# Surrogate-model predictions for materials that may not exist

ML-RPBE run on Sc4Ge3Te5 (Pc), (100) surface finished: adsorption energy of CO by RPBE = -0.5 eV
ML-RPBE run on Hg3MgTe4 (100) (P-43m) finished: adsorption energy of H by RPBE = 1.3 eV
an ML model of the study of adsorption in HSE06+D4 (starting from r²SCAN+rVV10's structures) run on Ga2NAs (I-42d), (110) surface finished: adsorption energy of O by HSE06+D4 = 1.3 eV
an ML model of the study of adsorption in HSE06 (starting from r²SCAN's structures) run on In7Au (210) (Fm-3m) finished: adsorption energy of CH3 by HSE06 = 1.2 eV
ML-RPBE run on CdLi2Sb (110) (Fm-3m) finished: adsorption energy of O by RPBE = -0.4 eV
an ML model of the study of adsorption in HSE06+D4 (starting from r²SCAN+rVV10's structures) run on Ge8O7S (R-3c), (10-14) surface finished: adsorption energy of CO by HSE06+D4 = -0.4 eV
an ML model of the study of adsorption in HSE06 (starting from r²SCAN's structures) run on Ru3TaP2 (110) (Pmc21) finished: adsorption energy of O by HSE06 = -1.2 eV
ML-RPBE run on In2HfScS6 (0001) (R-3) finished: adsorption energy of CO by RPBE = -0.2 eV
an ML model of the study of adsorption in HSE06+D4 (starting from r²SCAN's structures) run on TlIr6Sb4 (10-11) (R-3m) finished: adsorption energy of COOH by HSE06+D4 = -1.7 eV
an ML model of the study of adsorption in HSE06+D4 (starting from r²SCAN+rVV10's structures) run on Cd7MgTe8 (110) (F-43m) finished: adsorption energy of CO by HSE06+D4 = -0.5 eV
an ML model of the study of adsorption in HSE06 (starting from r²SCAN's structures) run on CeCuSm2O6 (010) (P21/c) finished: adsorption energy of OH by HSE06 = 0.9 eV
ML-RPBE run on Chevrel-phase Mo6TlSe8 (01-12) finished: adsorption energy of C by RPBE = 3.4 eV